Values estimated by a neural network (not calculations).

When FeAsP (space group P2$_{1}$/c) is calculated with ML-r2SCAN shifted to the HSE06 gap, the real part of the complex refractive index at 589 nm is 4.87.